Surrogate-model predictions

formula; space group; system; method; binding energy (positive if they attract) (between neutral defects) [eV]
o-HfO2; Pca21; lutetium substituting for hafnium adjacent to yttrium substituting for hafnium; estimated HSE06; 0.72